These calculated values have been blurred a little, so none is exact

At the approximate hybrid DFT (HSE06) level, F on O's site next to Si on Hf's site in HfZrO4 (space group Pc) (an ordered alloy) (remark: some electrons of F_O–Si_Hf(-2) may be the host's own) shows a charge-state transition level (−/2−) referenced to the VBM of 5.39 eV.
According to approximate hybrid DFT (HSE06), the Cl(C)–Ti(Si) complex in 4H-SiC has a charge-state transition level (2+/+) referenced to the VBM of 2.48 eV.